Surrogate-model predictions

## tetragonal zirconium oxide (P4_2/nmc, No. 137), sulfur hopping between interstitial positions, 2+ charge state
ML-estimated r2SCAN results
migration barrier: 1.43 eV